# Output of a DFT surrogate for known or invented materials (not first-principles results)

1. cubic ScAl3 (111)/monoclinic Pd7Se2 (10-1) interface: ML-r2SCAN+rVV10 (remark: this method failed a lab check) ideal work of separation (W_sep) 3.39 J/m^2